Surrogate-model predictions for materials that may not exist (not simulated directly).

| compound | functional | GB segregation free energy [eV] |
|---|---|---|
| K dissolved in Ni at 450 K | ML-DFT-r2SCAN | -2.03 |
| In dissolved in Ag at 600 K | ML-DFT-r2SCAN | -0.12 |